None of the values below was calculated or measured; each is a machine-learned estimate of what the named method would yield. Some random noise has been added.

At the ML-predicted r2SCAN level, the interfacial work of separation (both surfaces relaxed, impurity retained by the one that binds it more strongly) for a layer of Rh(001) on a substrate of δ-MoN-type MoN(10-11) with O at a dose of 1.3e15 cm^-2 sandwiched between them (remark: not checked against measurements) is about 2.2 J/m2.
Using ML-predicted r2SCAN, we find that the interfacial work of separation (both surfaces relaxed, impurity retained by the one that binds it more strongly) for Pd(001) deposited over 10.1 C atoms per square nanometre on bixbyite-type Y2O3(110) (remark: not checked against measurements) is 1.2 J/m2.
Next is a layer of Cu(111) on a substrate of M′-fergusonite-type YTaO4(010) with O at 13.0 atoms per nm² sandwiched between them (remark: not checked against measurements), where ML-predicted r2SCAN puts the work of adhesion (energy per area to part the interface into relaxed surfaces, leaving the impurity where the energy is lower) at about 0.21 J/m2.
This section concerns the Pt(001)/Fe2P-type Pd2Si(11-21) interface after the addition of an amount of H equivalent to 0.57 ML (remark: not checked against measurements), whose relaxed separation work (lower of the values for leaving the impurity on the film or on the substrate) in ML-predicted r2SCAN is 2.6 J/m2.
We consider Cu(001) on ζ-Fe2N-type V2C(111) with Cl at an areal density of 3.4 nm^-2 where the two meet (remark: not checked against measurements), for which the ML-predicted r2SCAN relaxed separation work is 0.9 J/m².
ML-predicted r2SCAN impurity-modified work of separation for TiAl(101) on ZrO2-ended BaZrO3(001) (cubic perovskite structure) with S impurities at 6.3e14 cm⁻² where the two meet (remark: not checked against measurements): 0.02 J/m².
The relaxed separation work that ML-predicted r2SCAN assigns to an interface holding S at 13.1 atoms per nm² between Cd(0001) and B-ended ScB2(11-21) (aluminium diboride structure) (remark: not checked against measurements) is 0.44 J/m2.
Estimated work of adhesion (energy per area to part the interface into relaxed surfaces, leaving the impurity where the energy is lower) for Tl(0001) deposited over 3.0 F atoms per square nanometre on Ti-ended 211 MAX-type Ti2AlN(0001) (remark: not checked against measurements) (ML-predicted r2SCAN): 1.6 J/m2.
